orthorhombic LaB (Cmcm, No. 63)
functional: ML-r2SCAN
remark: without LO-TO splitting
ω_max(Γ): 968 cm^-1